Estimated by a model fitted to DFT

theta-Al2O3, 1NN complex of a single Li interstitial with one F atom in place of a host O atom | estimated HSE06 | charge-neutral pair binding energy 2.16 eV
ferroelectric orthorhombic HfO2, complex of lutetium at a hafnium site and titanium at a hafnium site | estimated HSE06 | binding energy for Lu_Hf(0) + Ti_Hf(0) → Lu_Hf–Ti_Hf(0) 0.24 eV